Output of a DFT surrogate for possibly hypothetical materials (not first-principles results).

We ran an ML model of a learned potential on amorphous Te20As12Se68 and found that its density is 4.57 g/cm^3.
When a crystalline Cd$_3$Ag electrode on amorphous HfO$_2$ is calculated with ML-r²SCAN (remark: a learned potential made the glass), the unrelaxed W$_{sep}$ is 0.48 J/m2.
When a neutral N vacancy in BaLaSiN3 (Cmce) (N-rich) is calculated with ML-r²SCAN, the formation energy E$_f$ is 3.66 eV.
We ran ML-r²SCAN on a crystalline NbZr electrode on amorphous Al$_2$O$_3$, interfacial oxygen 4.5 nm⁻² (remark: a learned potential made the glass; this method failed a lab check) and found that its metal gate effective work function is 3.69 eV.
When Pt3Sn(111) on SrF2(110) (fluorite structure) is calculated with ML-r2SCAN+rVV10 with HSE06 band edges, the Schottky barrier to the conduction band is 4.53 eV.
When amorphous Sb64Sc31Ti5 oxynitride with 36% N is calculated with ML-r²SCAN (remark: a learned potential made the glass), the per-atom formation energy is -1.63 eV per atom.
We ran ML-r2SCAN+rVV10 with HSE06 band edges on Zn(0001) deposited on BaWO$_4$(001) and found that its Schottky barrier to the conduction band is 2.00 eV.
We ran ML-r²SCAN on the interface between ZrGe$_2$ and ZnS(110) and found that its interface energy is 0.08 J/m2.
We ran ML-r²SCAN on AlZnRe3O13 (I4/m) and found that its G-modulus is 17.4 GPa.
When CuAu(101) on Hf-ended SrHfO3(010) (orthorhombic perovskite structure) is calculated with ML-r2SCAN+rVV10 (remark: this method failed a lab check), the W$_{sep}$ is 1.13 J/m2.
When Pd3PtB (Immm) is calculated with ML-r²SCAN, the intraband plasma frequency is 5.40 eV.
We ran ML-r2SCAN+D3 on a-Si–As–Sb–Se–S (13 at.% Si, 42 at.% As, 10 at.% Sb, 7 at.% Se and 28 at.% S) (remark: a learned potential made the glass) and found that its per-atom formation energy is -0.16 eV per atom.
We ran ML-r2SCAN+rVV10 on a neutral Cu vacancy in RhCuNpTe3 (Immm) (Cu-rich) and found that its formation energy E$_f$ is 0.23 eV.
When Ir(111) on Nb-ended Nb2AlC(0001) (211 MAX structure) is calculated with ML-r2SCAN+rVV10 (remark: this method failed a lab check), the W$_{sep}$ is 6.32 J/m2.
We ran ML-HSE on Tl3CePu2Te6 (C2/m) and found that its predicted band gap E$_g$ is 1.64 eV.
We ran ML-r2SCAN+rVV10 on Fm-3m MgS(100) on top of P-62m Pd$_2$Si(10-10) (remark: this method failed a lab check) and found that its W$_{sep}$ is 1.09 J/m2.